Surrogate-model predictions for real and hypothetical materials (not simulated directly).

Formula & Symmetry & Case & Functional & Remark & Result \\
\hline
SrCaSi2P4 & I-4 & P vacancy, in the growth that favours it most & ML-r²SCAN with HSE06 band edges & further charges may be stable & E_form (EF at midgap) 1.69 eV \\
SrHo3Co2Pt16Au2 & P-3m1 & - & ML-DFT-r2SCAN & - & modulus of rigidity (G) 62 GPa \\
Y2In3Bi3(120) slab & Pmmm & - & ML-r²SCAN+rVV10 & - & work function Φ 3.93 eV \\
Mg3RuNi2Sn3 & P-62m & - & ML-DFT-r2SCAN & - & compression modulus 99 GPa \\
NbMnSi & P-62m & - & ML-DFT-r2SCAN & - & compression modulus 164 GPa \\
ZnS (110)–HfNi2Ga interface & - & - & ML-DFT-r2SCAN & - & interfacial energy 0.30 J m⁻² \\
CoAl (110)/B-terminated Ta2B (001) stack & - & - & ML-r²SCAN+rVV10 & this method failed a lab check & W_sep 4.36 J m⁻² \\
YTa4S8 & P63/mmc & - & ML-DFT-r2SCAN & without LO-TO splitting & highest optical phonon frequency at Γ 403 1/cm \\
Ag2Ni3F8 & Pmn21 & - & ML-DFT-HSE06 & - & high-frequency dielectric constant 2.55 \\
NaSr2LiP2 & Pnma & Na on the P site (Na_P) & ML-r²SCAN+rVV10 with HSE06 band edges & further charges may be stable & ε(1+/0) − Ev 1.14 eV \\
InGaAs2 with an a-Ta2Zr2O9 overlayer & - & - & ML-r²SCAN with hybrid band edges & a learned potential made the glass; this method failed a lab check & ΔEc (Ta2Zr2O9 minus InGaAs2) 2.21 eV \\
In2WO6 & P42/mnm & - & ML-DFT-r2SCAN & - & high-frequency dielectric constant 5.01 \\